Surrogate-model predictions

Formula  Method  Remark  Work of separation [J/m²]
cubic PbSe(111) on a cubic BeSe(111)A substrate  ML-estimated r²SCAN+rVV10  -  0.4
orthorhombic CrB4(100) on a tetragonal Nb3B2(111) substrate  ML-estimated r²SCAN+rVV10  -  5.2
trigonal PtSe2(0001) on a cubic Al(100) substrate  ML-estimated r²SCAN+rVV10  -  0.7
trigonal TiSe2(0001) on a hexagonal Nb2AlC(0001) substrate  ML-estimated r²SCAN+rVV10  -  2.7
Pm-3m VIr3(100) on P6/mmm TaB2(0001)  ML-estimated r²SCAN+rVV10  -  6.7
hexagonal SrPd5(10-10) on a hexagonal Zn(0001) substrate  ML-estimated r²SCAN+rVV10  -  3.1
cubic LaNi2(100) on an orthorhombic NiGe(001) substrate  ML-estimated r²SCAN+rVV10  -  3
P6222 NbSi2(10-11) on P-6m2 WN(0001)  ML-estimated r²SCAN+rVV10  -  5.1
Pnma TiB(001) on C2/m Sc2Si2O7(010)  ML-estimated r²SCAN+rVV10  this method failed a lab check: work of separation  2.2
orthorhombic ZrGe(110) on a cubic TmMg(100) substrate  ML-estimated r²SCAN+rVV10  -  2.5
Fm-3m Co2FeAl(100) on P6/mmm MgB2(10-11)  ML-estimated r²SCAN+rVV10  -  4.2
hexagonal WSe2(0001) on a tetragonal Sr2TiO4(001) substrate  ML-estimated r²SCAN+rVV10  -  0.4
hexagonal Zr5Si3(10-11) on a cubic ScAl3(110) substrate  ML-estimated r²SCAN+rVV10  -  2.9
trigonal Ni2In3(10-10) on a cubic TbMg(100) substrate  ML-estimated r²SCAN+rVV10  -  2.9
tetragonal FePd(101) on a tetragonal NbTe4(111) substrate  ML-estimated r²SCAN+rVV10  -  1.7
hexagonal Mg(10-10) on an orthorhombic V2C(010) substrate  ML-estimated r²SCAN+rVV10  -  2.7
P-3m1 Ho2O2Se(0001) on F-43m AlP(111)B  ML-estimated r²SCAN+rVV10  -  1.1
cubic Ca(111) on an orthorhombic HfSi(001) substrate  ML-estimated r²SCAN+rVV10  -  1.9
hexagonal Hf5Al3N(10-10) on a tetragonal Nb5Si3(110) substrate  ML-estimated r²SCAN+rVV10  -  3.7
P42/mnm SnO2(110) on P-3m1 SnSe2(0001)  ML-estimated r²SCAN+rVV10  -  0.3
hexagonal NbAu2(10-10) on a cubic Rb2O(100) substrate  ML-estimated r²SCAN+rVV10  this method failed a lab check: work of separation  0.8
W(110) on OsO2(110) (rutile structure)  ML-estimated r²SCAN+rVV10  this method has passed no lab check, and failed one on pairs that react  4
cubic GaN(100) on a GaSe(0001) [P-6m2] substrate  ML-estimated r²SCAN+rVV10  -  0.4
tetragonal Hf2Ge(112) on an orthorhombic Mo2C(010) substrate  ML-estimated r²SCAN+rVV10  -  5.1